Machine-learning estimates (not first-principles results)

According to ML-r2SCAN, Sc₂Au₂Hg (space group Cmmm) has a shear modulus G of 33.2 GPa.
According to ML-r2SCAN, Sr2Pt2Ga (space group Immm) has a shear modulus G of 31.7 GPa.
According to ML-r2SCAN, GaBO₃ (space group P2₁) has a shear modulus G of 59 GPa.
According to ML-r2SCAN, Nb4CoAs (space group P4/mcc) has a shear modulus G of 102 GPa.
According to ML-r2SCAN, LaCoIn₂ (space group Cmcm) has a shear modulus G of 31.8 GPa.
According to ML-r2SCAN, Ge2BaGaO5 (space group Ima2) has a shear modulus G of 35.7 GPa.
At the ML-r2SCAN level, LiHf₃Cr₆Ni₅Pt₂ (space group Fmm2) shows a shear modulus G of 75 GPa.
At the ML-r2SCAN level, Li₂₀Sb₃AsPd₁₆ (space group C2) shows a shear modulus G of 26.1 GPa.
At the ML-r²SCAN+rVV10 level, C₆H₁₈B₁₀O₂ (space group P3̄m1) shows a shear modulus G of 6.2 GPa.
According to ML-r2SCAN, CrAg3Sb2Se2O4 (space group Pnma) has a shear modulus G of 24.4 GPa.
According to ML-r²SCAN+rVV10, C₇H₄N₃STl (space group P1̄) has a shear modulus G of 5.3 GPa.
At the ML-r2SCAN level, Y₁₂Al₄Zn₁₃Cu (space group Cmmm) shows a shear modulus G of 42.5 GPa.